Rough figures, taken from calculations and perturbed at random

monoclinic HfO2 [P21/c], magnesium substituting for hafnium next to a copper atom at an interstitial site
functional: approximate HSE06
-1/-3 charge-state transition energy above the VBM: 5.05 eV